Compound; Symmetry; Theory; Result
HfSiS/monolayer MoSi2N4 contact; -; ML-r2SCAN+rVV10; Wad (unrelaxed) 0.32 J m⁻²
Hf2 Pt9 Sc1; P4/mmm; ML-DFT-r2SCAN; formation energy from the elements -1.16 eV atom⁻¹
amorphous Ge11Si18Se54S17; -; an ML model of a learned potential; mass density 3.05 g cm⁻³
Y(10-10)/monolayer Sb2Te3 contact; -; ML-r2SCAN+rVV10; Wad (unrelaxed) 4.77 J m⁻²